Machine-learning estimates, not calculations

surrogate r²SCAN+rVV10 predicts that the R3̄m RbNdO₂ (0001)/R3̄m B₆As (0001) interface has a work of separation of 0.62 J/m².
surrogate r²SCAN+rVV10 gives Pbcn V2C(110) on P2/c ScTaO4(110) (remark: this method failed a lab check: work of separation) a work of separation of 3.13 J/m².
surrogate r²SCAN+rVV10 predicts that the P6₃/mcm Nb₅N₆ (101̄2)/P4₂/nmc HfO₂ (100) interface (remark: this method failed a lab check: work of separation) has a work of separation of 2.54 J/m².
surrogate r²SCAN+rVV10 gives the Pm3̄m HoHg (100)/P6̄m2 TaN (101̄1) interface a work of separation of 3.63 J/m².
surrogate r²SCAN+rVV10 gives the P6̄m2 WC (101̄0)/Pm3̄m PrMg (100) interface a work of separation of 3.87 J/m².
surrogate r²SCAN+rVV10 gives a Ca (111)/BeAl₂O₄ (101) stack (remark: this method failed a lab check: a work of adhesion's change between two substrates) a work of separation of 1.61 J/m².
surrogate r²SCAN+rVV10 gives the Im3̄m K (100)/Pnma SrRuO₃ (010) interface a work of separation of 2.13 J/m².
surrogate r²SCAN+rVV10 predicts that F-43m InP(100) on P4/nmm PrOCl(001) has a work of separation of 0.49 J/m².
surrogate r²SCAN+rVV10 predicts that the Fm3̄m TaC (100)/Immm Na₂PtO₂ (010) interface (remark: this method failed a lab check: work of separation) has a work of separation of 1.51 J/m².
surrogate r²SCAN+rVV10 predicts that the P6₃/mmc PtSn (101̄0)/I4/mmm TiH₂ (101) interface has a work of separation of 1.25 J/m².
surrogate r²SCAN+rVV10 predicts that the P6̄m2 LiPd (101̄0)/Pm3̄m TbMg (110) interface has a work of separation of 2.92 J/m².
surrogate r²SCAN+rVV10 predicts that the Fd3̄m LuIr₂ (100)/P4/mmm FePt (001) interface has a work of separation of 4.79 J/m².